Calculated results with some random noise added

{"compound": "wurtzite AlN", "system": "Zn on the Al sublattice immediately neighbouring Zr substituting for Al", "method": "approximate HSE06", "pair binding energy for a Fermi level at the valence band's top [eV]": 0.27}
{"compound": "diamond", "system": "one O atom in place of a host C atom as a nearest neighbour of substitutional O on the C site", "method": "approximate HSE06", "pair binding energy (O_C(0) + O_C(0) → O_C–O_C(0)) [eV]": 4.6}
{"compound": "baddeleyite-type HfO2", "system": "nearest-neighbor pair of interstitial H and Ti in place of one Hf atom", "method": "approximate HSE06", "binding energy (attraction positive) for Ti_Hf(0) + H_i(+1) → Ti_Hf–H_i(+1) [eV]": 0.06}
{"compound": "4H-SiC", "system": "extra, interstitial O atom next to an O atom at an interstitial site", "method": "approximate HSE06", "binding energy (positive if they attract) (O_i(-2) + O_i(0) → O_i–O_i(-2)) [eV]": 1.35}
{"compound": "sapphire (Al2O3)", "system": "Mg substituting for Al paired with the Y-on-Al substitution at nearest-neighbour distance", "method": "approximate HSE06", "E_B (neutral) [eV]": 0.23}
{"compound": "HfSiO4", "space_group": "I41/amd", "system": "N on O's site next to a vacancy of O", "method": "approximate HSE06", "defect-pair binding energy for N_O(-1) + v_O(-2) → N_O–v_O(-3) [eV]": -0.33}
{"compound": "bixbyite In2O3", "space_group": "Ia-3", "system": "nearest-neighbor pair of a Si atom occupying an In site and a C_O substitution", "method": "approximate HSE06", "remark": "the host may rearrange around C_O–Si_In(+7); C_O–Si_In(+7) may not be converged; C_O(+6) may not be converged", "binding energy evaluated at the host's own trapped hole's level [eV]": 0.04}
{"compound": "α-quartz SiO2", "system": "first-neighbour pair formed by Zr on the Si sublattice and S at a site normally held by O", "method": "approximate HSE06", "pair binding energy at total charge +1 [eV]": 1.28}
{"compound": "diamond-cubic Ge", "space_group": "Fd-3m", "system": "Ge monovacancy next to an extra F atom between lattice sites", "method": "approximate HSE06", "energy gain upon v_Ge(0) + F_i(-1) → v_Ge–F_i(-1) [eV]": 1.46}
{"compound": "Hf0.5Zr0.5O2 in hafnia's polar orthorhombic form, with Hf and Zr in alternate (001) planes", "system": "Al_Zr-La_Hf pair", "method": "approximate HSE06", "complex binding energy, Al_Zr(-1) + La_Hf(-1) → Al_Zr–La_Hf(-2) [eV]": 0.03}
{"compound": "bulk 2H-WSe2", "system": "Se vacancy next to an extra, interstitial H atom", "method": "approximate HSE06", "binding energy of the +1 complex [eV]": 0.85}
{"compound": "monoclinic ZrO2", "system": "C on the O sublattice immediately neighbouring a single F atom replacing O", "method": "approximate HSE06", "complex binding energy, C_O(-2) + F_O(+1) → C_O–F_O(-1) [eV]": 0.43}
{"compound": "bulk 2H-MoS2", "system": "Cl_S-H_i complex", "method": "approximate HSE06", "binding energy with pair and constituents neutral [eV]": 0.7}
{"compound": "diamond cubic Si", "space_group": "Fd-3m", "system": "Al_Si-Ga_Si complex", "method": "approximate HSE06", "neutral complex dissociation energy [eV]": 1.26}
{"compound": "wurtzite GaN", "system": "complex of the Mn-on-Ga substitution and an interstitial Ga atom at nearest-neighbour separation", "method": "approximate HSE06", "remark": "Mn_Ga–Ga_i(+2) has rearranged away from the named sites", "stabilization energy of the pair in Mn_Ga(-1) + Ga_i(+3) → Mn_Ga–Ga_i(+2) [eV]": 3.7}
{"compound": "β-Ga2O3", "system": "Ge_Ga substitutional defect adjacent to substitutional Mg on the Ga site", "method": "approximate HSE06", "binding energy (positive if they attract) (Ge_Ga(+1) + Mg_Ga(0) → Ge_Ga–Mg_Ga(+1)) [eV]": 0.43}
{"compound": "zinc-blende ZnSe", "system": "Al atom occupying a Zn site next to a H_i interstitial", "method": "approximate HSE06", "stabilization energy of the pair in Al_Zn(+1) + H_i(-1) → Al_Zn–H_i(0) [eV]": 1.38}
{"compound": "SiGe, ordered as zinc blende (the real alloy is random)", "system": "substitutional P on the Si site directly beside an empty Ge lattice site", "method": "approximate HSE06", "remark": "P_Si–v_Ge(-1) can rearrange into a lower defect; P_Si(+1) can rearrange into a lower defect; v_Ge(-2) can rearrange into a lower defect", "binding energy of the -1 complex [eV]": 1.64}
{"compound": "cubic BN", "system": "vacancy left by a missing N atom next to Si at a site normally held by B", "method": "approximate HSE06", "remark": "v_N can rearrange into a lower defect", "complex binding energy for total charge -2 [eV]": 7.76}
{"compound": "A-La2O3", "system": "Zr_La-V_La pair", "method": "approximate HSE06", "remark": "the host may rearrange around Zr_La–v_La(+1); the host may rearrange around v_La(0)", "fixed-charge binding energy (q = +1) [eV]": 0.31}
{"compound": "B4 ZnO", "system": "Ag on Zn's site next to Sn on Zn's site", "method": "approximate HSE06", "binding energy with the Fermi level at the valence band's top [eV]": 0.32}
{"compound": "InGaZnO4", "space_group": "P2/m", "system": "Li at a site normally held by Zn immediately neighbouring the In monovacancy, an ordered alloy", "method": "approximate HSE06", "remark": "the host may rearrange around Li_Zn–v_In(-1); Li_Zn–v_In can rearrange into a lower defect; the host may rearrange around v_In(0)", "binding energy of the -1 complex [eV]": 0.24}
{"compound": "romarchite (SnO)", "system": "K_Sn-V_Sn pair", "method": "approximate HSE06", "binding energy (positive if they attract) (Fermi level at the conduction band's bottom) [eV]": 0.39}
{"compound": "MgO", "space_group": "Fm-3m", "system": "vacancy of Mg next to interstitial H", "method": "approximate HSE06", "binding energy for v_Mg(-1) + H_i(+1) → v_Mg–H_i(0) [eV]": 2.77}